Task: estimate the ML-r2SCAN+rVV10 result for BaSr2RhBO2N (Imm2).
Answer: enthalpy of formation -1.96 eV atom⁻¹

Task: estimate the ML-HSE06 + spin-orbit coupling result for the InGaP (6.25% In)/AlAs interface on GaAs0.125P0.875(001) (remark: this method failed a lab check).
Answer: ΔE_v (In0.0625Ga0.9375P relative to AlAs) -0.08 eV

Q: What does ML-DFT-r2SCAN give for a neutral Vac_Se center in ordered Ba2Hf0.6Ti0.4Se2S2 (R-3) (selenium-rich environment)?
A: The defect formation energy is 3.05 eV.

Q: What does ML-r2SCAN with HSE06 band edges give for a VPd3/InGaP2 (001) Schottky contact (remark: this method failed a lab check)?
A: The electron barrier height is 0.88 eV.

Q: What does ML-r2SCAN+rVV10 with HSE06 band edges give for a rhombohedral Pt2Te3 (0001)/hexagonal WSe2 (0001) Schottky contact (remark: this method failed a lab check)?
A: The electron barrier height is 0.82 eV.

Q: What does ML-DFT-HSE06 give for the (010) surface of Li2ClF3 (Cmcm) (from the bulk band edges)?
A: The ionisation energy is 8.46 eV.

Task: estimate the ML-DFT-r2SCAN result for a-La2O3–Ta2O5–MgO–HfO2 (50.5 mol% La2O3, 29.7 mol% Ta2O5, 12.6 mol% MgO, 7.2 mol% HfO2) (remark: a learned potential made the glass).
Answer: static dielectric constant ε_0 22.1

Task: estimate the ML-r2SCAN+U result for the (21-1) surface of NiNb2O6 (P-1) (from the bulk band edges).
Answer: ionisation energy 7.74 eV

Q: What does ML-r2SCAN+rVV10 give for the CuZn (110)–SiO2 (101) (α-cristobalite type) interface (remark: this method failed a lab check)?
A: The work of separation W_sep is 0.25 J/m2.

Task: estimate the ML model of a learned potential result for amorphous Si36Mg34Y30 oxide.
Answer: mass density (ρ) 3.60 g/cc

Q: What does ML-DFT-r2SCAN give for CdCo7S8 (P-4)?
A: The enthalpy of formation is -0.51 eV atom⁻¹.

Q: What does ML-DFT-r2SCAN give for a stack with a mixed oxide of gallium (50%) and molybdenum (50%) between amorphous SiO2 and amorphous HfO2 (remark: a learned potential made the glass; this method failed a lab check; the HfO2 is largely crystalline)?
A: The threshold voltage shift is -0.018 V.

Task: estimate the ML-r2SCAN with HSE06 band edges result for a BePd/Si (110) Schottky contact, with segregated Pt (remark: this method failed a lab check).
Answer: electron barrier height 0.62 eV

Task: estimate the ML-DFT-r2SCAN result for V2CuAl3 (P6_3/mmc) (remark: without LO-TO splitting).
Answer: highest phonon wavenumber at q = 0 (without LO–TO splitting) 444 cm^-1

Q: What does ML-DFT-r2SCAN give for La2Ni3MoCo4 (P-4m2)?
A: The ω_p is 2.04 eV.

Task: estimate the ML-r2SCAN with hybrid band edges result for amorphous Zn0.9Tm0.1O1.05 on top of 4H-SiC (remark: a learned potential made the glass; this method failed a lab check; 4f levels left out).
Answer: conduction-edge offset (Zn0.9Tm0.1O1.05 relative to 4H-SiC) -1.74 eV

Q: What does ML-r2SCAN+rVV10 give for Bi/Ge site exchange in Bi2Ge3S6 (R3m) (charge: 0)?
A: The energy cost of swapping two nearby atoms is -0.26 eV.

Q: What does ML-DFT-r2SCAN give for the (110) surface of Na2La2Ag(BO3)3 (Ima2) (from the bulk band edges)?
A: The ionisation energy is 4.45 eV.

Task: estimate the ML-DFT-r2SCAN result for a neutral S vacancy in LiNi7Be8S32 (C2) (S-rich).
Answer: defect formation energy 0.40 eV

Q: What does ML-DFT-r2SCAN give for the (100) surface of CaSn11 (I4_1/amd)?
A: The surface energy γ is 0.45 J/m2.

Q: What does ML-DFT-r2SCAN give for a neutral Vac_Ac center in Ac2BiTe (Pmmn) (actinium-rich environment)?
A: The defect formation energy is 1.87 eV.

Task: estimate the ML-DFT-r2SCAN result for CsLuSiO4 (R3) (temp. 300 K).
Answer: lattice contribution to thermal conductivity in the isotopically pure limit 1.39 W/(m K)

Q: What does ML-DFT-r2SCAN give for Sr3Ge2N2 (P-3m1)?
A: The bulk modulus K is 57 GPa.

Task: estimate the ML-DFT-r2SCAN result for the (10-10) surface of Rh2S3 (P-31c) (from the bulk band edges).
Answer: ionisation energy 5.59 eV